Surrogate-model predictions

ML-predicted r2SCAN+rVV10 predicts that SrZnO<sub>2</sub> (001) covered by LaMg (111) (remark: this method failed a lab check: work of separation) has a work of interfacial separation of 1.5 J m-2.
ML-predicted r2SCAN+rVV10 predicts that SiC<sub>2</sub>N<sub>4</sub> (100) covered by Co<sub>2</sub>B (110) (remark: this method failed a lab check: work of separation) has a work of interfacial separation of 1.17 J m-2.
ML-predicted r2SCAN+rVV10 predicts that NaF (100) covered by SrIn<sub>2</sub>O<sub>4</sub> (001) has a work of interfacial separation of 0.82 J m-2.
ML-predicted r2SCAN+rVV10 predicts that BAs (111)B covered by AuSn<sub>4</sub> (001) (remark: this method failed a lab check: work of separation) has a work of interfacial separation of 1.45 J m-2.
ML-predicted r2SCAN+rVV10 gives Cu<sub>2</sub>CdSnS<sub>4</sub> (001) covered by SrSnO<sub>3</sub> (010) a work of interfacial separation of 0.78 J m-2.
ML-predicted r2SCAN+rVV10 predicts that LiAlSi (110) covered by V (110) (remark: this method failed a lab check: work of separation) has a work of interfacial separation of 3.38 J m-2.
ML-predicted r2SCAN+rVV10 gives trigonal Si<sub>3</sub>N<sub>4</sub> (10-10) covered by PdHg (111) (remark: this method failed a lab check: work of separation) a work of interfacial separation of 1.85 J m-2.
ML-predicted r2SCAN+rVV10 predicts that rhombohedral MoS<sub>2</sub> (0001) covered by NaInSe<sub>2</sub> (11-20) has a work of interfacial separation of 0.27 J m-2.